Output of a DFT surrogate for real and hypothetical materials (not simulated directly)

formula, space group, case, method, isotopically pure lattice thermal conductivity [W/(m K)]
MgCoTeO₆, P3̄1c, calculated at 300 K, ML-r²SCAN+U, 10.1